At the ML-r²SCAN+rVV10 with HSE06 band edges level, monolayer Bi2Te3 on Mo(111) (remark: this method failed a lab check) shows an electron injection barrier of -0.73 eV. At the ML-r²SCAN+rVV10 with HSE06 band edges level, WS₂ monolayer supported on Rh(111) (remark: this method failed a lab check) shows an electron injection barrier of 0.94 eV.